Machine-learning estimates, not calculations

* RuO2 (110) on K2Pt (110): ML-estimated r2SCAN+rVV10 (remark: this method failed a lab check: work of separation) work of separation (WoS) 1.27 J/m²
* Pd3B (001) on NbRh3 (100): ML-estimated r2SCAN+rVV10 work of separation (WoS) 4.05 J/m²
* Co2FeAl (110) on Ag2O (110): ML-estimated r2SCAN+rVV10 (remark: this method failed a lab check: work of separation) work of separation (WoS) 2.67 J/m²
* YGa2 (10-11) on PtTe2 (0001): ML-estimated r2SCAN+rVV10 work of separation (WoS) 0.95 J/m²
* Pm-3m FeRh(110) on Fd-3m C(110): ML-estimated r2SCAN+rVV10 (remark: this method failed a lab check: work of separation) work of separation (WoS) 4.23 J/m²
* LaCu2 (10-11) on Au (111): ML-estimated r2SCAN+rVV10 work of separation (WoS) 2.55 J/m²
* Au (111)–Sn-terminated orthorhombic perovskite-structured SrSnO3 (010) interface: ML-estimated r2SCAN+rVV10 (remark: this method failed a lab check: a work of adhesion's change between two substrates) interfacial cleavage energy 1.03 J/m²
* Co2MnSi (110) on PrH2 (110): ML-estimated r2SCAN+rVV10 work of separation (WoS) 2.54 J/m²